Estimates, from a fitted model

Columns: ML-estimated Debye temperature [K]; ML-estimated formation enthalpy [eV/atom]; ML-estimated melting point T_m [K]
AlBF, 609 -1.57 1076
Fe3Lu2Sb5 (P4/mnc), 254 -0.45 1453
Fe2.628Mg0.292Ge1.02Te2, 237 -0.22 1103
Al0.9Ga0.1Se, 243 -0.92 1225
NbSeO, 259 -1.81 1577
Pt3TaLi2 (P4_332), 248 -0.65 1597
PdYb3, 131 -0.51 974
ZnCdAsF, 248 -1.12 1132
Pt0.873Ni0.097Se2, 216 -0.35 1216
Zn3Ca4SiP6, 391 -0.93 1613
AgCu4Y, 290 -0.22 1270
Ca2W3P2O2, 340 -1.47 2008
IrAgS2, 203 -0.33 1435
LuAl0.8Sn0.2Mg, 319 -0.41 1353
K2BiPMoO8, 269 -2.17 1023
LaNi2Ge0.21P1.79, 413 -1.00 1766
LaSn0.44Pb2.56, 146 -0.58 1195
Rh6LaP4, 360 -0.94 1855
Au4B, 151 0.15 1028
LaSr0.3Ba0.7NiO4, 362 -2.69 1790
DyPd2Ge3, 290 -0.71 1325
BV4Y, 417 -0.22 1713
LaRh0.7Ir0.3Si (Pnma), 234 -1.00 1747
Co2Cu, 413 0.06 1453
HfTe3S8, 188 -0.40 827
Os2Ti (P6_3/mmc), 362 -0.28 2614
RuCeO4, 446 -2.43 1811
V3C5H18Se6S2O21, 279 -1.05 512
Ni2AlRh, 403 -0.49 1680
Mn6Ta6C, 360 -0.25 1999
Pt2LaCBr2, 173 -0.93 1221
Ni3Cu4Al15, 466 -0.32 1136